{"compound": "C8H8O2Se", "space_group": "P-1", "method": "ML-r²SCAN+rVV10", "E_form [eV per atom]": -0.18}